# Output of a DFT surrogate (not simulated directly)

ML-r²SCAN+rVV10 gives the interface between Sn (100) and cubic perovskite-structured KTaO₃ (110) (remark: this method failed a lab check) a work of separation of 0.53 J/m². ML-r²SCAN+rVV10 predicts that the interface between Pb (001) and rutile-structured OsO₂ (101) (remark: this method failed a lab check) has a work of separation of 1.16 J/m². ML-r²SCAN+rVV10 predicts that the interface between Ir (001) and rhombohedral oxyfluoride-structured YOF (0001) (remark: this method failed a lab check) has a work of separation of 0.56 J/m². ML-r²SCAN+rVV10 predicts that Pt3Sn(111) on VN(110) (rock salt structure) (remark: this method failed a lab check) has a work of separation of 2.88 J/m². ML-r²SCAN+rVV10 predicts that the interface between TiN (001) and Sr-ended orthorhombic perovskite-structured SrHfO₃ (101) (remark: this method failed a lab check) has a work of separation of 1.04 J/m². ML-r²SCAN+rVV10 predicts that the interface between Mo (110) and Nb-ended 211 MAX-structured Nb₂AlC (0001) (remark: this method failed a lab check) has a work of separation of 5.43 J/m². ML-r²SCAN+rVV10 predicts that the interface between Ti (0001) and SiC (110) (zinc blende type) (remark: this method failed a lab check) has a work of separation of 4.58 J/m². ML-r²SCAN+rVV10 predicts that the interface between Hf (0001) and calcium hexaboride-structured LaB₆ (111) (remark: this method failed a lab check) has a work of separation of 3.23 J/m². ML-r²SCAN+rVV10 predicts that the interface between Na (110) and Ta-ended ε-Fe2N-structured Ta₂N (10−11) (remark: this method failed a lab check) has a work of separation of 1.56 J/m². ML-r²SCAN+rVV10 predicts that the interface between Mo (110) and molybdenum disilicide-structured WSi₂ (110) (remark: this method failed a lab check) has a work of separation of 5.01 J/m². ML-r²SCAN+rVV10 gives the interface between Ni (001) and N-ended ε-Fe2N-structured Ta₂N (−12−11) (remark: this method failed a lab check) a work of separation of 4.02 J/m². ML-r²SCAN+rVV10 gives Ga(010) on Nb-ended NbB2(0001) (aluminium diboride structure) (remark: this method failed a lab check) a work of separation of 3.73 J/m². ML-r²SCAN+rVV10 predicts that the interface between Ag (111) and ilmenite-structured ZnTiO₃ (10−14) (remark: this method failed a lab check) has a work of separation of 0.77 J/m². ML-r²SCAN+rVV10 gives the interface between RuAl (110) and Sr-ended orthorhombic perovskite-structured SrZrO₃ (101) (remark: this method failed a lab check) a work of separation of 1.12 J/m². ML-r²SCAN+rVV10 predicts that the interface between Ni (001) and anti-CdI2-structured Ta₂C (01−11) (remark: this method failed a lab check) has a work of separation of 4.52 J/m². ML-r²SCAN+rVV10 predicts that the interface between Ni (001) and anti-rutile-structured Ti₂N (101) (remark: this method failed a lab check) has a work of separation of 3.88 J/m². ML-r²SCAN+rVV10 predicts that the interface between Cd (0001) and rock salt-structured NaF (001) (remark: this method failed a lab check) has a work of separation of 0.30 J/m². ML-r²SCAN+rVV10 predicts that CuPd(110) on HfSi(210) (FeB structure) (remark: this method failed a lab check) has a work of separation of 3.65 J/m². ML-r²SCAN+rVV10 predicts that the interface between Ni (001) and rock salt-structured HfC (110) (remark: this method failed a lab check) has a work of separation of 4.70 J/m². ML-r²SCAN+rVV10 gives the interface between Tl (0001) and scheelite-structured SrMoO₄ (001) (remark: this method failed a lab check) a work of separation of 0.37 J/m². ML-r²SCAN+rVV10 predicts that Os(0001) on ZnF2(110) (rutile structure) (remark: this method failed a lab check) has a work of separation of 0.83 J/m². ML-r²SCAN+rVV10 gives Sn(100) on B-ended VB2(0001) (aluminium diboride structure) (remark: this method failed a lab check) a work of separation of 1.72 J/m². ML-r²SCAN+rVV10 predicts that the interface between Al (111) and rutile-structured IrO₂ (110) (remark: this method failed a lab check) has a work of separation of 3.70 J/m². ML-r²SCAN+rVV10 predicts that the interface between Ce (111) and ruthenium diboride-structured RuB₂ (110) (remark: this method failed a lab check) has a work of separation of 3.97 J/m².